At the ML-r2SCAN meta-GGA level, the Ca₃Ru/a-SiO₂ interface (remark: a learned potential made the glass) shows an unrelaxed Wad of 2.53 J m-2.
According to ML-r2SCAN meta-GGA, the crystalline Pt₃Hf/a-Al₂O₃ interface (remark: a learned potential made the glass) has an unrelaxed Wad of 2.54 J m-2.